Task: estimate the ML-HSE06+D3 result for Sr12Zn2Co6O25 [C2/m].
Answer: predicted VBM–CBM gap 1.11 eV

Task: estimate the ML-HSE06 with spin-orbit coupling result for ReZn$_6$ [Fddd].
Answer: predicted VBM–CBM gap 0.00 eV

Task: estimate the ML-GW (G0W0 from r2SCAN) result for As$_5$Be$_5$K$_4$P$_2$ [Fddd].
Answer: predicted VBM–CBM gap 1.01 eV

Task: estimate the ML-hybrid DFT (HSE06) result for CuGe$_2$S$_3$Te [R$\bar{3}$m].
Answer: predicted VBM–CBM gap 0.00 eV

Q: What does ML-hybrid DFT (HSE06) give for CaPaTl2Sn4As2Se5 [Pmmn]?
A: The predicted VBM–CBM gap is 0.00 eV.

Q: What does ML-hybrid DFT (HSE06) give for BBi$_3$O$_4$S$_2$Sc$_4$Se$_6$ [Pmn2$_1$]?
A: The predicted VBM–CBM gap is 1.48 eV.

Q: What does ML-hybrid DFT (HSE06) give for HgGa4As4Se [Cm]?
A: The predicted VBM–CBM gap is 1.00 eV.

Task: estimate the ML-hybrid DFT (HSE06) result for Cs$_8$F$_{10}$K$_4$SnTe$_3$ [I4/mmm].
Answer: predicted VBM–CBM gap 2.23 eV

Q: What does ML-hybrid DFT (HSE06) give for Cu$_3$Li$_2$O$_4$ [C2/m]?
A: The predicted VBM–CBM gap is 2.79 eV.

Q: What does ML-hybrid DFT (HSE06) give for Cs$_2$SeTe$_2$Ti [P$\bar{1}$]?
A: The predicted VBM–CBM gap is 1.77 eV.

Task: estimate the ML-hybrid DFT (HSE06) result for As$_5$B$_{10}$Mg$_9$N$_{11}$ [I4/m].
Answer: predicted VBM–CBM gap 2.13 eV

Q: What does ML-hybrid DFT (HSE06) give for Ba$_3$Mo$_6$S$_{12}$Tm$_2$ [Cc] (remark: 4f levels left out)?
A: The predicted VBM–CBM gap is 1.97 eV.